# Learned estimates of DFT results for possibly hypothetical materials (not simulated directly)

AlCa3P7Sr3Y2 (space group P-1) by ML-r2SCAN => ε∞ 8
silver rhodium sulfide AgRhS2 (space group P6_3/mmc) by ML-r2SCAN+rVV10 => B0 103 GPa
zirconium cobalt arsenide ZrCo4As2 (space group P-3) by ML-r2SCAN => B0 165 GPa
Pnma LaYO3(001) on Fm-3m HfN(100) by ML-r2SCAN+rVV10 (remark: this method failed a lab check) => ideal work of separation (W_sep) 2.1 J/m2
Se0.62P0.27S0.11 glass by ML-r2SCAN (remark: a learned potential made the glass) => static dielectric constant 9
lithium zinc aluminum telluride LiZn2AlTe4 (space group I-4) by ML-r2SCAN => electronic part of the relative permittivity at the r²SCAN level 6.7
Mn2Ni3Cu (space group P4/mmm) by ML-r2SCAN => predicted electronic band gap 0.0 eV
FeNiPt (space group Cm) by ML-r2SCAN, from the Fermi surface => mean plasma frequency 5.7 eV
Nb(110) contact to Sc2Se3(111) by ML-r2SCAN+rVV10 with HSE06 band edges (remark: this method failed a lab check) => n-type Schottky barrier 0.2 eV
Cs3GaSe3 (space group C2/m) by ML-r2SCAN+rVV10 => valence-band hole effective mass 5 m_0
ruthenium arsenide Ru7As3 (space group P6_3mc) by ML-r2SCAN, quasi-harmonic to first order => mean linear thermal expansion coefficient at 300 K from r2SCAN 8 10⁻⁶/K
SnS2 (space group P63mc), Nb on Sn's site by ML-DD-RSH-CAM (remark: further charges may be stable) => donor level (+/0) above Ev 1.3 eV